Approximate values: calculated results with some random noise added.

The approximate HSE06 hybrid DFT value of the migration barrier for 3D diffusion for diffusion of interstitial tin in ZnTe (zinc telluride) (F$\bar{4}$3m, zinc-blende, neutral charge state) is 0.15 eV.
The approximate HSE06 hybrid DFT number for the migration energy along [1 0 0] of S migration by the vacancy mechanism in HfO2 (Pca21, polar orthorhombic, on O's site, paired with a vacancy of O, charge 0) (remark: At the highest saddle the closed shell isn't the lowest electronic state) is 2.65 eV.
Here the energy barrier for migration within the (0 0 1) plane for diffusion of interstitial zirconium in BN (boron nitride) (P6$_{3}$/mmc, hexagonal, 2+ charge state, unpaired electrons: 2) is given by approximate r2SCAN meta-GGA as about 1.12 eV.
Turning to F migration by the interstitial mechanism in ZrO2 (P21/c, monoclinic, charge +1) (remark: The r2SCAN search in 96 sites also met a path whose top is at only about 1.8 eV; The lowest form's or the saddle's largest moves, in the smaller cell and then in HSE06, add up to over 0.8 Å, so HSE06's value is less sure; At the highest saddle the closed shell isn't the lowest electronic state; If the spin changes on the way, to 2 unpaired electrons, the barrier in r2SCAN could be as low as 1.91 eV), the approximate r2SCAN meta-GGA energy barrier for migration within the (1 0 0) plane amounts to about 2.19 eV.
We consider In migration by the interstitial mechanism in BN (P63/mmc, hexagonal, charge +1), for which the approximate r2SCAN meta-GGA energy barrier for migration within the (0 0 1) plane is 0.56 eV.
Turning to diffusion of interstitial tantalum in Si$_{3}$N$_{4}$ (trisilicon tetranitride) (P6$_{3}$/m, β-phase, 2+ charge state, unpaired electrons: 3), the approximate HSE06 hybrid DFT migration energy along [0 0 1] amounts to about 1.83 eV.
Note on Ge migration by the interstitial mechanism in BAs (F-43m, zinc-blende, charge 0): migration barrier for 3D diffusion with approximate r2SCAN meta-GGA is about 2.0 eV.
The predicted migration barrier for 3D diffusion for diffusion of interstitial chlorine in Al$_{2}$O$_{3}$ (aluminum(III) oxide) (R$\bar{3}$c, corundum, 1+ charge state), using approximate HSE06 hybrid DFT, is 1.61 eV.
Going by approximate HSE06 hybrid DFT, the migration barrier for 3D diffusion for diffusion of interstitial antimony in ZnS (zinc monosulfide) (F$\bar{4}$3m, zinc-blende, 1+ charge state) should be about 0.63 eV.
Modelling diffusion of interstitial germanium in CaF$_{2}$ (calcium difluoride) (Fm$\bar{3}$m, fluorite-type, neutral charge state) with approximate r2SCAN meta-GGA, one finds that the migration barrier for 3D diffusion is 0.99 eV.
In the approximate r2SCAN meta-GGA description of diffusion of interstitial arsenic in BN (boron nitride) (F$\bar{4}$3m, zinc-blende, 1- charge state), the migration barrier for 3D diffusion is about 6.8 eV.
Turning to diffusion of interstitial carbon in BN (boron nitride) (F$\bar{4}$3m, zinc-blende, neutral charge state), the approximate r2SCAN meta-GGA migration barrier for 3D diffusion amounts to 1.82 eV.
Checked the approximate r2SCAN meta-GGA migration barrier for 3D diffusion for P migration by the interstitial mechanism in BeO (P63mc, wurtzite, charge -1) and got about 1.1 eV.
